* Mo(110)/1L-GaS junction: ML-r²SCAN+rVV10 work of separation without relaxation 1.44 J m-2
* C-type Lu2Si2O7, F atom occupying an O lattice site (FO), defect formation energy minimized over growth conditions: ML-r²SCAN with HSE06 band edges (remark: further charges may be stable) defect formation enthalpy with the Fermi energy at midgap 0.16 eV
* ferroelectric orthorhombic HfO2, missing Hf atom (VHf), defect formation energy minimized over growth conditions: ML-r²SCAN with HSE06 band edges (remark: further charges may be stable) defect formation enthalpy with the Fermi energy at midgap 1.64 eV
* Fe(110) coating on thortveitite-structured Y2Si2O7(110): ML-r²SCAN+rVV10 with HSE06 band edges Φ_Bn 2.20 eV
* Bi(0001)/1L-WS2 junction: ML-r²SCAN+rVV10 work of separation without relaxation 0.28 J m-2
* Co2Ga5 (001) surface [P4/mbm]: ML-r2SCAN vacuum work function 4.32 eV
* Ti4AuP [Amm2], neutral missing Ti atom (VTi), μ_Ti at the Ti-rich limit: ML-r2SCAN formation energy E_f 2.29 eV
* Hf6C5N (100) surface [C2/m]: ML-r2SCAN vacuum work function 3.51 eV
* amorphous Hf0.7Ta0.3O2.15 on GaN: ML-r²SCAN with hybrid band edges (remark: a learned potential made the glass; this method failed a lab check) conduction-band offset ΔE_c (barrier for electrons) 1.65 eV
* R-3m YOF(0001) on I-42d CuInTe2(110): ML-r²SCAN+rVV10 (remark: this method failed a lab check) work of separation W_sep 0.27 J m-2
* amorphous Sb28Si17W7Se48: ML-r²SCAN+rVV10 (remark: a learned potential made the glass) mass density (ρ) 4.69 g cm⁻³
* Mo2Zr3N4 [P-3m1], (01-14) surface: ML-r2SCAN surface energy γ 1.68 J m-2
* Ge2Si2BrCl [P-3m1]: ML-r2SCAN K_0 26.0 GPa
* Sb(0001) coating on β-YF3-structured YF3(111): ML-r²SCAN+rVV10 with HSE06 band edges Φ_Bn 4.49 eV
* ZrSn2S4 (11-20) surface [R3m]: ML-r²SCAN+rVV10 surface energy γ 0.62 J m-2
* BaLi2MnSe4 [P3121], Al atom occupying a Mn lattice site (AlMn), defect formation energy minimized over growth conditions: ML-r²SCAN+rVV10 with HSE06 band edges (remark: further charges may be stable) defect formation enthalpy with the Fermi energy at midgap 0.34 eV
* CuPtPS2 (130) surface [Cmc21]: ML-r2SCAN surface energy γ 0.81 J m-2
* Mg2Ti3O8 [P63mc], temperature: 300: ML-r2SCAN average lattice thermal conductivity κ_L at room temperature without isotope scattering (Boltzmann transport equation, r2SCAN) 6.0 W/m-K
* Pr3Cu4Ga4 [Immm], (011) surface: ML-r2SCAN vacuum work function 2.96 eV
* HfZr3ZnHg3S12 [Pmn21]: ML-DD-r²SCANH with spin-orbit coupling estimated E_gap 2.09 eV
* SrZr0.25Ge0.75O3/SrSn0.25Ti0.75O3 heterostructure on PrScO3(001): an ML model of a dielectric-dependent hybrid+SOC (remark: this method failed a lab check) VBM of SrZr0.25Ge0.75O3 relative to SrSn0.25Ti0.75O3 0.03 eV
* Sr2AlGeN [P21/m], absolute temperature 300 K: ML-r2SCAN lattice thermal conductivity κ_l in the absence of isotopic disorder 4.0 W/m-K
* C8H8N2S2 [P21/c], temperature: 300: ML-r²SCAN+rVV10 average lattice thermal conductivity κ_L at room temperature without isotope scattering (Boltzmann transport equation, r2SCAN) 1.57 W/m-K
* Cd(P4H4N2)(SPN)2 [P21/m]: ML-r²SCAN+D4 K_0 24.0 GPa
* ScHf2Co2 (111) surface [P4/mbm]: ML-r2SCAN vacuum work function 3.72 eV
* V12ZnSi3 [Pmmm]: ML-r2SCAN G-modulus 79 GPa
* Mg in Pt at 700 K: ML-r2SCAN GB segregation free energy 0.04 eV
* KB3O5 [P212121]: ML-HSE06 optical permittivity ε_opt 2.29
* Zr7Zn7H8C12O24 [P-1]: ML-r2SCAN r2SCAN electronic dielectric constant 3.67
* La4FeOS6 [P63mc]: ML-r2SCAN (remark: without LO-TO splitting) maximum zone-center phonon frequency (no LO-TO splitting) 397 1/cm
* La24Ti11GeO60 [Pm]: ML-r2SCAN m_h 6.0 m₀
* Sm2TaC2N (01-11) surface [P-3m1]: an ML model of the study of adsorption in HSE06+D4 (starting from r²SCAN+rVV10's structures) HSE06-D4 adsorption energy of CO -2.02 eV